Note: every value here is a machine-learned estimate of the named method's result; none was calculated or measured. Some random noise has been added.

For the vacancy-dopant cluster SeZn2V in diamond cubic Si (Fd-3m) (remark: all defects neutral), the total cluster binding energy at the ML-predicted HSE06 level of theory is 6.3 eV.
Within the ML-predicted HSE06 approximation, the capture energy (drop in energy on adding one neutral interstitial to the neutral cluster) for interstitial Zr trapped by the Sb2V cluster in diamond cubic Si (Fd-3m) takes the value 2.3 eV.
What does ML-predicted HSE06 give for the E_bind (neutral pair from neutral constituents, energy released on pairing) of sodium at a substitutional site next to a hafnium interstitial defect in diamond-cubic germanium? 2.6 eV.
The ML-predicted HSE06 number for the pairing energy for neutral pair from neutral constituents (positive if bound) of the Cr interstitial neighboring Sr replacing Si (Cr_{i}–Sr_{Si}) in zinc blende Si0.5Ge0.5 (ordered alloy phase) is 2.28 eV.
Evaluating the vacancy-dopant cluster binding energy (amount by which the neutral cluster lies below all its isolated neutral parts) for a cluster of one N and three Bi substituted next to a vacancy in diamond-cubic Ge (Fd-3m) with ML-predicted HSE06 gives 6.40 eV.
Applied to interstitial Cl held at a vacant site bordered by four Ga in substitutional positions in α-Ge, ML-predicted HSE06 gives the interstitial trapping energy (energy before capture minus energy after, neutral charge states throughout) as 5.3 eV.
Our ML-predicted HSE06 estimate of the vacancy-dopant cluster binding energy (amount by which the neutral cluster lies below all its isolated neutral parts) for a complex of one vacancy and two In on adjoining lattice sites in diamond cubic Si (Fd-3m) is 3.68 eV.
This section concerns a complex of a Pt-for-Ge substitution and an In-for-Si substitution in zinc-blende GeSi (F$\bar{4}$3m, an ordered alloy), whose binding energy E$_{b}$ for neutral pair from neutral constituents (positive = bound) in ML-predicted HSE06 is 0.3 eV.
According to ML-predicted HSE06, the binding energy E$_b$ for neutral pair from neutral constituents (positive = bound) for the Co$_\text{i}$–Sb$_\text{Ge}$ complex in diamond-cubic germanium equals 0.7 eV.
For Ge-site H next to Ge-site In in zincblende Si0.5Ge0.5 (chemically ordered alloy), the binding energy for neutral defects (positive means attraction) expected from ML-predicted HSE06 is 0.9 eV.
For a system consisting of a nearest-neighbor Tiᵢ–Sc_Si pair in Si-I, the ML-predicted HSE06 binding energy of the complex (energy released on pairing) for neutral defects is 2.0 eV.
The pairing energy (neutral pair from neutral constituents, isolated defects minus complex) that ML-predicted HSE06 assigns to a complex of a cobalt interstitial defect and a palladium interstitial defect in zinc-blende SiGe (ordered alloy) is 0.9 eV.
The predicted pair binding energy (neutral defects, energy cost of separating the pair) for a Ru_Si-Pd_i pair in zinc blende Si0.5Ge0.5 (an ordered alloy), using ML-predicted HSE06, is 1.5 eV.
Modelling a nearest-neighbor Ga(Ge)–Sr(Ge) pair in zinc-blende Si0.5Ge0.5 (F-43m, no. 216, alloy in an ordered configuration) with ML-predicted HSE06, one finds that the binding energy (positive if they attract) (between neutral defects) is 0.8 eV.
The ML-predicted HSE06 number for the capture energy (drop in energy on adding one neutral interstitial to the neutral cluster) of α-Ge containing the Nb_i defect attached to a monovacancy with three Te substituted in its first shell is 1.99 eV.
Based on ML-predicted HSE06, the binding energy (positive if they attract) (between neutral defects) for the Mn–F complex (Mn_Ge–Fᵢ) in zincblende Si₀.₅Ge₀.₅ (F-43m, #216, atomically ordered alloy) is estimated at 0.7 eV.
ML-predicted HSE06 | the vacancy-dopant cluster AsBe3V in germanium (remark: all defects neutral) | cumulative binding energy | 3.6 eV
